Surrogate-model predictions

- orthorhombic TaVO₅(100) with a tetragonal FePt(101) overlayer: ML-r²SCAN+rVV10 (remark: this method failed a lab check: work of separation) work of separation 0.57 J/m²
- cubic Na₂Se(110) with an orthorhombic Sb₂S₃(100) overlayer: ML-r²SCAN+rVV10 work of separation 0.31 J/m²
- hexagonal AgCoO₂(0001) with a cubic YB₆(111) overlayer: ML-r²SCAN+rVV10 (remark: this method failed a lab check: work of separation) work of separation 1.96 J/m²
- tetragonal WSi₂(110) with a trigonal Sc₂C(011̄1) overlayer: ML-r²SCAN+rVV10 work of separation 3.02 J/m²
- tetragonal Ni₃P(110) with a cubic Ag(111) overlayer: ML-r²SCAN+rVV10 work of separation 2.09 J/m²
- interface between Ga(010) and PbWO₄(101): ML-r²SCAN+rVV10 (remark: this method failed a lab check: a work of adhesion's change between two substrates) work of separation 0.51 J/m²
- tetragonal Nb₄O₅(201) with an orthorhombic AuSn₄(001) overlayer: ML-r²SCAN+rVV10 work of separation 1.22 J/m²
- cubic Ti₃InN(111) with a rhombohedral MoB₂(101̄4) overlayer: ML-r²SCAN+rVV10 work of separation 4.33 J/m²
- orthorhombic Ba₃P₄(010) with a rhombohedral RbHoS₂(0001) overlayer: ML-r²SCAN+rVV10 work of separation 0.58 J/m²
- P43212 Y2Ge2O7(001) on Fd-3m ZnAl2S4(100): ML-r²SCAN+rVV10 work of separation 1.39 J/m²
- orthorhombic AgCuS(010) with a cubic CuAu₃(110) overlayer: ML-r²SCAN+rVV10 (remark: this method failed a lab check: work of separation) work of separation 1.75 J/m²
- tetragonal Na₂HgO₂(001) with a cubic CdTe(110) overlayer: ML-r²SCAN+rVV10 work of separation 0.17 J/m²